(-112) ordered RbNiI0.5Cl0.5O6 surface (P-1, #2); ML-r2SCAN; ionization energy 5.68 eV
TaMoN(001) on a NaHF2(11-20) substrate; ML-r2SCAN+rVV10 (remark: this method failed a lab check); W_sep 0.71 J/m²
GeO (Fmm2); ML-r2SCAN+rVV10; hole mass 0.79 mₑ
amorphous indium silicon tin oxide (In0.83Si0.1Sn0.07O1.585); ML-r2SCAN+rVV10 (remark: a learned potential made the glass); tensile modulus 105 GPa
SmTh3Pt12 (P4/mmm), (101) surface; ML-r2SCAN; E_surf 1.62 J/m²
Cu(111) on a V2C(010) substrate; ML-r2SCAN+rVV10 (remark: this method failed a lab check); W_sep 3.47 J/m²
sulvanite-type Cu3Se4V, substitutional Sb impurity at the Se site, at the defect's most favorable μ limit; ML-r2SCAN with HSE06 band edges (remark: further charges may be stable); midgap formation energy 1.24 eV
BeCrCsS3 (Cmcm, #63); ML-r2SCAN; average electron effective mass 1.16 mₑ
(001) O4TaTb surface (P2/c, #13); ML-r2SCAN+rVV10; E_surf 1.39 J/m²
Sc5Sn3 on Ga2AsSb(110); ML-r2SCAN with HSE06 band edges (remark: this method failed a lab check); n-SBH 0.01 eV
La2O10Ti3Zn (I-4m2, #119), substitutional Mg impurity at the Ti site; ML-r2SCAN with HSE06 band edges (remark: further charges may be stable); (0/−) CTL above the VBM 0.71 eV
InAs0.5625P0.4375/In0.5625Al0.4375P on In0.75Al0.25As(001); ML-HSE06 + SOC (remark: this method failed a lab check); valence-band edge of InAs0.5625P0.4375 above that of In0.5625Al0.4375P 0.27 eV